Within ML-r2SCAN, Mg2Ga7Ge (#115) is found to have an imaginary dielectric function ε2 (interband only) at 1 eV of 39.6. Within ML-r2SCAN, Mn6ZnIn (#65) is found to have an imaginary dielectric function ε2 (interband only) at 1 eV of 27.1. Zr3W (#166) was studied in ML-r2SCAN, where its imaginary dielectric function ε2 (interband only) at 1 eV equals 40.3. Sr2Ni3CuSi4 (P-4m2) was studied in ML-r2SCAN, where its imaginary dielectric function ε2 (interband only) at 1 eV equals 29.1. Ca3Al2Si3 (#63) was studied in ML-r2SCAN, where its imaginary dielectric function ε2 (interband only) at 1 eV equals 19.6. Within ML-r2SCAN, PdPtAgZn (#99) is found to have an imaginary dielectric function ε2 (interband only) at 1 eV of 17.1. La2Pt2AgP (#187) was studied in ML-r2SCAN, where its imaginary dielectric function ε2 (interband only) at 1 eV equals 23.6. MnNi2Cu (#139) was studied in ML-r2SCAN, where its imaginary dielectric function ε2 (interband only) at 1 eV equals 32.3. Mg2RuIn (#71) was studied in ML-r2SCAN, where its imaginary dielectric function ε2 (interband only) at 1 eV equals 15.1. Nb3CoB3 (#63) was studied in ML-r2SCAN, where its imaginary dielectric function ε2 (interband only) at 1 eV equals 39.8. Pd14AgSn (#217) was studied in ML-r2SCAN, where its imaginary dielectric function ε2 (interband only) at 1 eV equals 44.6. BaAg4As3 (#123) was studied in ML-r2SCAN, where its imaginary dielectric function ε2 (interband only) at 1 eV equals 11.6. Within ML-r2SCAN+rVV10, Ba16Cd3SiAg3Au (#166) is found to have an imaginary dielectric function ε2 (interband only) at 1 eV of 25.7. Zr5Mn4Ga (#47) was studied in ML-r2SCAN, where its imaginary dielectric function ε2 (interband only) at 1 eV equals 41.9. V12Sn2Ge2Pd3Rh3 (P-3) was studied in ML-r2SCAN, where its imaginary dielectric function ε2 (interband only) at 1 eV equals 43.5. BaPtCl5 (#15) was studied in ML-r2SCAN+rVV10, where its imaginary dielectric function ε2 (interband only) at 1 eV equals 0.232.